Machine-learning estimates, not calculations

{"formula": "Bi₂GeO₅(100)/WO₃(001)", "xc": "estimated r2SCAN+rVV10", "work of separation [J/m^2]": 1.02}
{"formula": "P-3m1 MgCl2(0001) on P42/nmc ZrO2(001)", "xc": "estimated r2SCAN+rVV10", "work of separation [J/m^2]": 0.25}
{"formula": "Ru(0001)/CuAu(101)", "xc": "estimated r2SCAN+rVV10", "work of separation [J/m^2]": 3.52}
{"formula": "Pm-3m TiRe(100) on P63/mmc Ru(0001)", "xc": "estimated r2SCAN+rVV10", "work of separation [J/m^2]": 5.58}
{"formula": "Cu₃Al(100)/FeNi₃(110)", "xc": "estimated r2SCAN+rVV10", "work of separation [J/m^2]": 3.51}
{"formula": "NdGaO₃(001)/Si(110)", "xc": "estimated r2SCAN+rVV10", "work of separation [J/m^2]": 2.12}
{"formula": "NbAu₂(101̄0)/PbTe(100)", "xc": "estimated r2SCAN+rVV10", "remark": "this method failed a lab check: work of separation", "work of separation [J/m^2]": 2.17}
{"formula": "ZnCl₂(110)/KTbS₂(101̄1)", "xc": "estimated r2SCAN+rVV10", "work of separation [J/m^2]": 0.59}
{"formula": "P4/mbm V3B2(100) on P42/mnm SnO2(110)", "xc": "estimated r2SCAN+rVV10", "remark": "this method failed a lab check: work of separation", "work of separation [J/m^2]": 2.74}
{"formula": "P63/mmc La(0001) on I4/m Ti5Se4(100)", "xc": "estimated r2SCAN+rVV10", "work of separation [J/m^2]": 1.6}
{"formula": "CuS₂(100)/NaI(100)", "xc": "estimated r2SCAN+rVV10", "remark": "this method failed a lab check: work of separation", "work of separation [J/m^2]": 0.22}
{"formula": "Hf₂Si(101)/MoP(101̄0)", "xc": "estimated r2SCAN+rVV10", "work of separation [J/m^2]": 3.43}